intermetallic Sc2V3W4 (#12), (31-2) surface by ML-BEEF-vdW, on RPBE's structures => adsorption energy of CO by BEEF-vdW -2.80 eV
intermetallic Mg2IrCu (#225), (210) surface by an ML model of the study of adsorption in HSE06+D4 (starting from r2SCAN's structures) => adsorption energy of OH by HSE06+D4 -1.40 eV
Ca3Cu2Ge3Pd13 (P-62m), (11-20) surface by ML-RPBE => adsorption energy of O by RPBE 0.20 eV
strontium difluoride (SrF2) (#225), (111) surface by an ML model of the study of adsorption in HSE06+D4 (starting from r2SCAN's structures) => adsorption energy of OH by HSE06+D4 2.28 eV
tantalum copper phosphide TaCuP (#12), (11-2) surface by ML-r2SCAN meta-GGA => adsorption energy of OOH by r2SCAN 2.34 eV
intermetallic AuVAl (#62), (210) surface by ML-BEEF-vdW, on RPBE's structures => adsorption energy of Cl by BEEF-vdW -1.49 eV
chromium gallium carbide Cr2Ga2C (#164), (11-20) surface by ML-RPBE => adsorption energy of N by RPBE -0.41 eV
FeCuSn4 (I4/mcm), (321) surface by ML-r2SCAN meta-GGA => adsorption energy of F by r2SCAN -0.66 eV